Estimated by a model fitted to DFT

| formula | system | method | remark | (-3/-5) level measured from the valence band maximum [eV] |
|---|---|---|---|---|
| monoclinic HfO2 | single Mg atom replacing Hf directly beside the P-on-Hf substitution | ML-estimated HSE06 | shallow levels aren't counted | 5.51 |